single-layer PtTe2 in contact with Cd(10-10) | ML-r2SCAN+rVV10 | rigid work of separation 0.52 J m⁻²
single-layer HfS2 in contact with PdBi2 | ML-r2SCAN+rVV10 | rigid work of separation 0.41 J m⁻²
monolayer ZrSe2 on PtTe | ML-r2SCAN+rVV10 | rigid work of separation 0.30 J m⁻²
single-layer SnS in contact with Al(110) | ML-r2SCAN+rVV10 | rigid work of separation 0.94 J m⁻²